Machine-learning estimates for possibly hypothetical materials

* AgAlS2 (space group I-42d), V on Al's site: ML-HSE06 (remark: further charges may be stable) donor level (0/+) above Ev 0.47 eV
* ZnGeSiO5 (space group Pcca), Zn vacancy: ML-r2SCAN with HSE06 band edges (remark: further charges may be stable) donor level (0/+) above Ev 0.99 eV
* In5N6Sc (space group C2/m), iron atom occupying a scandium lattice site (Fe_Sc): ML-r2SCAN with HSE06 band edges (remark: further charges may be stable) donor level (0/+) above Ev 0.60 eV
* InO4Ru (space group P1), aluminum atom occupying a ruthenium lattice site (Al_Ru): ML-r2SCAN with HSE06 band edges (remark: further charges may be stable) donor level (0/+) above Ev 0.63 eV
* InS6Sc3 (space group Cmc21), vacant sulfur site (Va_S): ML-DD-RSH-CAM (remark: further charges may be stable) donor level (0/+) above Ev 2.53 eV
* AsNaRbS3 (space group C2/m), fluorine atom occupying a sulfur lattice site (F_S): ML-HSE06 (remark: further charges may be stable) donor level (0/+) above Ev 1.26 eV
* Cu2BeSiSe4 (space group I-4), Se vacancy: ML-DD-RSH-CAM (remark: further charges may be stable) donor level (0/+) above Ev 0.68 eV
* O4Zn2Zr (space group Imma), zirconium antisite on the zinc site (Zr_Zn): ML-HSE06 (remark: further charges may be stable) donor level (0/+) above Ev 3.90 eV
* La4B2O9 (space group P21/c), interstitial O: ML-HSE06 (remark: further charges may be stable) donor level (0/+) above Ev 0.75 eV
* B3GaN4 (space group Cm), nitrogen antisite on the gallium site (N_Ga): ML-r2SCAN with HSE06 band edges (remark: further charges may be stable) donor level (0/+) above Ev 2.00 eV
* HfSe6Zr2 (space group P-3m1), selenium antisite on the hafnium site (Se_Hf): ML-HSE06 (remark: further charges may be stable) donor level (0/+) above Ev 0.04 eV
* BaPt2S3 (space group P41212), La on Ba's site: ML-HSE06 (remark: further charges may be stable) donor level (0/+) above Ev 2.06 eV
* zircon terbium vanadate, ruthenium atom occupying a vanadium lattice site (Ru_V): ML-DD-RSH-CAM (remark: further charges may be stable; 4f levels left out) donor level (0/+) above Ev 3.53 eV
* S2SeZn3 (space group Cc), interstitial sulfur (S_i): ML-HSE06 (remark: further charges may be stable) donor level (0/+) above Ev 0.49 eV
* MgN5O2P3Sr (space group P21/c), silicon atom occupying a nitrogen lattice site (Si_N): ML-r2SCAN with HSE06 band edges (remark: further charges may be stable) donor level (0/+) above Ev 2.05 eV
* CdSe4Zn3 (space group P-43m), holmium atom occupying a zinc lattice site (Ho_Zn): ML-r2SCAN with HSE06 band edges (remark: further charges may be stable; 4f levels left out) donor level (0/+) above Ev 2.10 eV